A fitted model's guesses for known or invented materials.

Compound  Theory  Unrelaxed work of separation W_sep [J/m^2]
GaS monolayer/Rh(100) interface  ML-r²SCAN+rVV10  1.46
monolayer GeS on RuO2(110)  ML-r²SCAN+rVV10  2.06
Bi2Te3 monolayer/Td-WTe2 interface  ML-r²SCAN+rVV10  0.25
monolayer WSSe (Se side down) on Al(110)  ML-r²SCAN+rVV10  0.48
ZrSe2 monolayer/Ag(111) interface  ML-r²SCAN+rVV10  0.84
SnS monolayer/IrO2(110) interface  ML-r²SCAN+rVV10  2.58
GeSe monolayer/TaC(100) interface  ML-r²SCAN+rVV10  0.90
Bi2Se3 monolayer/TiSe2 interface  ML-r²SCAN+rVV10  0.25
GeS monolayer/Au(111) interface  ML-r²SCAN+rVV10  0.82
monolayer PtS2 on Mo(111)  ML-r²SCAN+rVV10  4.37
MoSi2N4 monolayer/Pb(110) interface  ML-r²SCAN+rVV10  0.29
α-In2Se3 monolayer (tetrahedral In down)/V(110) interface  ML-r²SCAN+rVV10  5.72
SnS2 monolayer/MoSi2(110) interface  ML-r²SCAN+rVV10  2.64
MoTe2 monolayer/Re(0001) interface  ML-r²SCAN+rVV10  1.42
WSi2N4 monolayer/Pt(111) interface  ML-r²SCAN+rVV10  0.56
WS2 monolayer/Mg(0001) interface  ML-r²SCAN+rVV10  0.46
BiOCl monolayer/VN(100) interface  ML-r²SCAN+rVV10  0.42
monolayer GaTe on Cd(0001)  ML-r²SCAN+rVV10  0.35
WSe2 monolayer/TaS2 interface  ML-r²SCAN+rVV10  0.35
MoSi2N4 monolayer/Co(10-10) interface  ML-r²SCAN+rVV10  0.55
HfS2 monolayer/Ag(110) interface  ML-r²SCAN+rVV10  0.82
α-In2Se3 monolayer (tetrahedral In down)/Sc(0001) interface  ML-r²SCAN+rVV10  6.23
ZrNCl monolayer/RuAl(110) interface  ML-r²SCAN+rVV10  0.37
GeSe monolayer/V(110) interface  ML-r²SCAN+rVV10  4.86